Surrogate-model predictions

crystal, space group, case, theory, migration barrier [eV]
β-gallium oxide, -, "migration of the Cu_Ga–v_Ga pair, 4- charge state", ML-estimated r2SCAN, 1.89
zinc blende cadmium telluride, -, "F hopping between interstitial positions, 1- charge state", ML-r2SCAN, 0.92
GeO2, P42/mnm, "B migration by the interstitial mechanism, rutile, charge +3", ML-estimated r2SCAN, 1.01
ZnSe, F-43m, "Ge migration by the interstitial mechanism, zinc-blende, charge 0", ML-estimated r2SCAN, 0.66
BeO, P63mc, "Au migration by the interstitial mechanism, wurtzite, charge -1", ML-r2SCAN, 1
diamond-cubic germanium, -, "Au hopping between interstitial positions, 1+ charge state", surrogate HSE06, 0.16
rock salt magnesium oxide, -, "migration of the I_O–v_O pair, 3+ charge state", surrogate HSE06, 2.94
orthorhombic nickel monosilicide, -, migration of the Ge_Si–v_Si pair, surrogate r2SCAN, 1.59
SiO2, P3221, "Sr migration by the interstitial mechanism, α-quartz, charge +2", ML-r2SCAN, 0.4
CoSi2, Fm-3m, "La migration by the vacancy mechanism, fluorite-type, on Co's site, paired with a vacancy of Co", ML-r2SCAN, 3.16
zinc blende gallium phosphide, -, "Ca hopping between interstitial positions, 2+ charge state", estimated r2SCAN, 1.44
zinc blende gallium antimonide, -, "Sn hopping between interstitial positions, neutral charge state", estimated HSE06, 0.82
corundum alumina, -, "migration of the Ta_Al–v_Al pair, 1- charge state", ML-predicted HSE06, 2.73
rhombohedral yttrium oxyfluoride, -, "Pt hopping between interstitial positions, neutral charge state", estimated r2SCAN, 1.41
ZnO, P63mc, "Fe migration by the interstitial mechanism, wurtzite, charge +3", surrogate HSE06, 0.91
zinc blende ZnS, -, "migration of the Si_Zn–v_Zn pair, 2- charge state", ML-r2SCAN, 1.84